Estimated by a model fitted to DFT

Na(110) on YAlO3(001) (orthorhombic perovskite structure); surrogate r2SCAN+rVV10 (remark: this method failed a lab check: a work of adhesion's change between two substrates); work of separation W_sep: 0.66 J m⁻²
Pm-3m BaNbO3(110) on R-3 Pd20Te7(01-12); surrogate r2SCAN+rVV10; work of separation W_sep: 1.45 J m⁻²
TaB(010) [Cmcm] covered by Sn(110) [I4₁/amd]; surrogate r2SCAN+rVV10; work of separation W_sep: 3.42 J m⁻²
Ti₃B₄(001) [Immm] covered by Nb₂Se(100) [C2/m]; surrogate r2SCAN+rVV10; work of separation W_sep: 2.69 J m⁻²
RuAl(110) bonded to VN(001); surrogate r2SCAN+rVV10 (remark: this method has passed no lab check, and failed one on pairs that react); work of separation W_sep: 2.52 J m⁻²
P63/mmc BN(0001) on Pm-3m BaSnO3(110); surrogate r2SCAN+rVV10; work of separation W_sep: 0.72 J m⁻²
Im-3m W(110) on I41/amd Zr9S2(101); surrogate r2SCAN+rVV10; work of separation W_sep: 4.17 J m⁻²
Ti(0001) bonded to VB(101); surrogate r2SCAN+rVV10 (remark: this method has passed no lab check, and failed one on pairs that react); work of separation W_sep: 4.92 J m⁻²
P63/mmc Mg(10-10) on P-3m1 CaZn2P2(0001); surrogate r2SCAN+rVV10 (remark: this method failed a lab check: work of separation); work of separation W_sep: 0.96 J m⁻²
Cu₃Al(100) [Pmmn] covered by NdB₆(111) [Pm3̄m]; surrogate r2SCAN+rVV10; work of separation W_sep: 2.02 J m⁻²
RbLaO₂(0001) [R3̄m] covered by Ta₅Si₃(110) [I4/mcm]; surrogate r2SCAN+rVV10 (remark: this method failed a lab check: work of separation); work of separation W_sep: 0.52 J m⁻²
Ba₂In₂O₅(100) [Ima2] covered by NbN(101̄2) [P6̄m2]; surrogate r2SCAN+rVV10 (remark: this method failed a lab check: work of separation); work of separation W_sep: 5 J m⁻²
KMgF₃(100) [Pm3̄m] covered by ThSe₂(100) [Pnma]; surrogate r2SCAN+rVV10; work of separation W_sep: 0.22 J m⁻²
HfO₂(110) [Pca2₁] covered by Mo₃Si(110) [Pm3̄n]; surrogate r2SCAN+rVV10 (remark: this method failed a lab check: work of separation); work of separation W_sep: 2.54 J m⁻²
MgF₂(101) [P4₂/mnm] covered by TaMoN(001) [P4/nmm]; surrogate r2SCAN+rVV10 (remark: this method failed a lab check: work of separation); work of separation W_sep: 0.7 J m⁻²
Zn₂PN₃(100) [Cmc2₁] covered by MgB₂(101̄0) [P6/mmm]; surrogate r2SCAN+rVV10 (remark: this method failed a lab check: work of separation); work of separation W_sep: 2.58 J m⁻²